Surrogate-model predictions

## HfO2 [Pca21], La on Hf's site next to a vacancy of Hf
estimated DFT-HSE06 results
remark: shallow levels aren't counted
charge-state transition level (−1/−2) referenced to the VBM: 1.97 eV